Compound  Symmetry  System  Method  Remark  Result
Br3 Cs2 F1 V1  Immm  -  ML-r²SCAN+U+rVV10  -  effective mass of a hole (m*_h) 22.8 mₑ
Ho1 Lu1 Ru1(102) slab  Pnma  -  ML-r2SCAN  -  work function Φ 3.06 eV
glassy Si11As10Sb11Te59S9  -  -  ML-r²SCAN+D3  a learned potential made the glass  ΔE_f -0.02 eV/atom
Ag2 Ge1 Mg1 Te4  P1  Fe substituting for Ge (Fe_{Ge})  an ML model of the study of a defect (r²SCAN+rVV10, against HSE06's band edges)  further charges may be stable  mid-gap defect formation energy in the most favourable chemical-potential limit 0.77 eV
zinc-blende ZnTe(111)B/cubic RuSi(110)  -  -  ML-r²SCAN+rVV10 with HSE06 band edges  -  valence-band edge of ZnTe above that of RuSi -0.50 eV
mercury in rhodium at 850 K  -  -  ML-r2SCAN  -  intergranular segregation free energy -0.69 eV
Gd3 Pd2(100) slab  P2_1/c  -  ML-r2SCAN  -  surface energy per unit area 1.01 J m⁻²
cubic Ag2O(110)/orthorhombic MgTi2O5(001)  -  -  ML-r²SCAN+rVV10 with HSE06 band edges  -  valence-band edge of Ag2O above that of MgTi2O5 1.44 eV